Estimated by a model fitted to DFT

Within ML-estimated r2SCAN+rVV10, Co(0001) in contact with LiCl(110) (remark: this method failed a lab check: a work of adhesion's change between two substrates) is found to have a work of separation of 0.62 J/m². Within ML-estimated r2SCAN+rVV10, tetragonal NaMgAs(001) covered by MoSi2-type TaNi2(112) (remark: this method failed a lab check: work of separation) is found to have a work of separation of 2.11 J/m². orthorhombic As2O5(100) covered by spinel ZnRh2O4(100) was studied in ML-estimated r2SCAN+rVV10, where its work of separation equals 2.04 J/m². defect chalcopyrite ZnIn2Te4(100) covered by stannite Cu2CdSnTe4(001) was studied in ML-estimated r2SCAN+rVV10, where its work of separation equals 0.42 J/m².